Estimated by a model fitted to DFT

Task: estimate the ML-predicted HSE06 hybrid DFT result for the As–N complex (As$_\text{O}$–N$_\text{O}$) in wurtzite OZn.
Answer: association energy (neutral defects, isolated defects minus complex) 1 eV

Task: estimate the ML-HSE06 hybrid DFT result for Se on Si's site next to interstitial Fe in diamond cubic Si (space group Fd-3m).
Answer: association energy (E$_{F}$ at the VBM, isolated defects minus complex) -0.38 eV

Q: What does ML-HSE06 hybrid DFT give for the S–Te complex (S$_\text{Ge}$–Te$_\text{Ge}$) in alpha-Ge?
A: The association energy (E$_{F}$ at the CBM, isolated defects minus complex) is 1.67 eV.

Task: estimate the ML-predicted HSE06 hybrid DFT result for the Te–Ni complex (Te$_\text{N}$–Ni$_\text{i}$) in wurtzite GaN (space group No. 186) (remark: shallow levels aren't counted).
Answer: (2+/+) thermodynamic transition level above the valence band edge 1.31 eV

Task: estimate the estimated HSE06 hybrid DFT result for the S–vacancy complex (S$_\text{Ge}$–V$_\text{Ge}$) in zinc-blende GeSi (alloy with ordered site occupancy).
Answer: association energy (neutral defects, isolated defects minus complex) 2.02 eV

Task: estimate the ML-r2SCAN meta-GGA result for diffusion of Sn-site As via Sn vacancies in O$_{2}$Sn (space group No. 136) (rutile, q=-3).
Answer: migration barrier 2.71 eV

Task: estimate the estimated HSE06 hybrid DFT result for the Ag–Nb complex (Ag$_\text{Al}$–Nb$_\text{La}$) in rhombohedral AlLaO$_{3}$ (space group No. 167).
Answer: association energy (Ag$_\text{Al}$[0] + Nb$_\text{La}$[2+] ⇌ (Ag$_\text{Al}$–Nb$_\text{La}$)[2+], isolated defects minus complex) 0.64 eV

Task: estimate the ML-estimated HSE06 hybrid DFT result for Ti$_\text{i}$ migration in OSn (space group No. 129) (tetragonal, q=+4).
Answer: migration barrier 1.06 eV

Task: estimate the ML-estimated HSE06 hybrid DFT result for the Ag–Fe complex (Ag$_\text{Hf}$–Fe$_\text{i}$) in ferroelectric orthorhombic HfO$_{2}$.
Answer: association energy (Ag$_\text{Hf}$[3-] + Fe$_\text{i}$[+] ⇌ (Ag$_\text{Hf}$–Fe$_\text{i}$)[2-], isolated defects minus complex) 1.27 eV

Task: estimate the ML-HSE06 hybrid DFT result for the Mn–N complex (Mn$_\text{In}$–N$_\text{O}$) in bixbyite In$_{2}$O$_{3}$.
Answer: association energy (Mn$_\text{In}$[+] + N$_\text{O}$[4+] ⇌ (Mn$_\text{In}$–N$_\text{O}$)[5+], isolated defects minus complex) -0.45 eV

Task: estimate the ML-predicted HSE06 hybrid DFT result for the Mo–Ti complex (Mo$_\text{S}$–Ti$_\text{Mo}$) in 2H-MoS$_{2}$ (space group No. 194).
Answer: association energy (E$_{F}$ at midgap, isolated defects minus complex) 0.85 eV

Task: estimate the ML-predicted r2SCAN meta-GGA result for N migration by the interstitial mechanism in HfSiO4 (space group I41/amd) (zircon-type, charge -1).
Answer: migration barrier 1.27 eV